Machine-learning estimates, not calculations

the rhombohedral Sr2NI(0001)/trigonal CaZn2As2(0001) interface was studied in ML-predicted r2SCAN+rVV10, where its work of separation equals 0.23 J/m².
the hexagonal Tl(10-10)/monoclinic TaS3(10-2) interface was studied in ML-predicted r2SCAN+rVV10, where its work of separation equals 0.4 J/m².
Within ML-predicted r2SCAN+rVV10, the trigonal Sb2Te(0001)/rhombohedral NaN3(01-12) interface (remark: this method failed a lab check: work of separation) is found to have a work of separation of 0.23 J/m².
the cubic AlP(100)/orthorhombic HfGeTe4(010) interface was studied in ML-predicted r2SCAN+rVV10, where its work of separation equals 0.47 J/m².